Estimated by a model fitted to DFT

Calculations on R-3m RbDyS₂(10-11)/Pnma SrCaSi(101) with ML-predicted r2SCAN+rVV10 yield a work per unit area to separate the interface into two free surfaces of 0.97 J/m².
With ML-predicted r2SCAN+rVV10, we obtain for P-6m2 WC(10-10)/Pm-3m SrMg(111) a work per unit area to separate the interface into two free surfaces of 2.55 J/m².
Calculations on P63/mmc Re(10-10) on Fd-3m LaRh2(100) with ML-predicted r2SCAN+rVV10 yield a work per unit area to separate the interface into two free surfaces of 3.81 J/m².
Calculations on I4₁/a SrZnF₄(101)/P-3m1 Ag₂BaS₂(10-11) with ML-predicted r2SCAN+rVV10 yield a work per unit area to separate the interface into two free surfaces of 0.8 J/m².
Calculations on Im-3m Fe(110)/Pm-3m NdB₆(111) with ML-predicted r2SCAN+rVV10 yield a work per unit area to separate the interface into two free surfaces of 3 J/m².
With ML-predicted r2SCAN+rVV10, we obtain for P6/mmm LaGa2(10-11) on R-3m Ba3Nb2O8(01-12) (remark: this method failed a lab check: work of separation) a work per unit area to separate the interface into two free surfaces of 0.93 J/m².
With ML-predicted r2SCAN+rVV10, we obtain for Im-3m Cr(110)/Immm K₂PtS₂(011) (remark: this method failed a lab check: work of separation) a work per unit area to separate the interface into two free surfaces of 1.34 J/m².
With ML-predicted r2SCAN+rVV10, we obtain for Fm-3m Co₂FeAl(111)/C2/m Nb₂Se(001) a work per unit area to separate the interface into two free surfaces of 2.32 J/m².
Calculations on Fm-3m K2S(111) on Pnnm RuAs2(010) with ML-predicted r2SCAN+rVV10 yield a work per unit area to separate the interface into two free surfaces of 0.3 J/m².
Calculations on Fm-3m ScS(100)/Pnma Ir₃Si₄(100) with ML-predicted r2SCAN+rVV10 yield a work per unit area to separate the interface into two free surfaces of 1.99 J/m².
Calculations on Fm-3m YP(100)/P4/nmm LaCuOSe(101) with ML-predicted r2SCAN+rVV10 (remark: this method failed a lab check: work of separation) yield a work per unit area to separate the interface into two free surfaces of 1.22 J/m².
Calculations on P6₃/mmc Hf₂S(0001)/P6₃mc MoN(10-10) with ML-predicted r2SCAN+rVV10 yield a work per unit area to separate the interface into two free surfaces of 4.68 J/m².